Estimates for ideal, clean interfaces

With surrogate r2SCAN+rVV10, we obtain for P-3m1 CaMg2N2(0001) on P-3m1 MgI2(0001) an ideal work of separation (W_sep) of 0.22 J/m^2.

Calculations on I4/mcm Ta5Si3(110) on Fm-3m Th(100) with surrogate r2SCAN+rVV10 yield an ideal work of separation (W_sep) of 3.16 J/m^2.

With surrogate r2SCAN+rVV10, we obtain for Ca (111) deposited on Ta2C (0001) (anti-CdI2 structure) (remark: this method has passed no lab check, and failed one on pairs that react) a separation work of 2.24 J/m^2.

Calculations on cubic PtIn2 (110) with a hexagonal CoSn (0001) overlayer with surrogate r2SCAN+rVV10 yield an ideal work of separation (W_sep) of 2.54 J/m^2.

With surrogate r2SCAN+rVV10, we obtain for cubic CdF2 (110) with a cubic Ag (100) overlayer (remark: this method failed a lab check: work of separation) an ideal work of separation (W_sep) of 0.89 J/m^2.

Calculations on hexagonal NbAu2 (10-10) with an orthorhombic ZrSi2 (021) overlayer with surrogate r2SCAN+rVV10 yield an ideal work of separation (W_sep) of 3.62 J/m^2.

Calculations on rhombohedral MgPdF6 (01-12) with a cubic Pt (111) overlayer with surrogate r2SCAN+rVV10 (remark: this method failed a lab check: work of separation) yield an ideal work of separation (W_sep) of 1.02 J/m^2.

With surrogate r2SCAN+rVV10, we obtain for hexagonal Ru (0001) with a monoclinic Ta2Se3 (10-1) overlayer an ideal work of separation (W_sep) of 1.72 J/m^2.

Calculations on tetragonal Ga2AsP (112) [zincblende (110)] with a cubic YMg (110) overlayer with surrogate r2SCAN+rVV10 (remark: this method failed a lab check: work of separation) yield an ideal work of separation (W_sep) of 2.36 J/m^2.

Calculations on tetragonal In (101) with a cubic ThRh3 (100) overlayer with surrogate r2SCAN+rVV10 yield an ideal work of separation (W_sep) of 3.82 J/m^2.

Calculations on Sn (100) deposited on SiC (10−10) (4H structure) with surrogate r2SCAN+rVV10 (remark: this method failed its lab check) yield a separation work of 2.17 J/m^2.

Calculations on P63/mmc Mg(10-11) on Pnma SrNbO3(100) with surrogate r2SCAN+rVV10 yield an ideal work of separation (W_sep) of 1.12 J/m^2.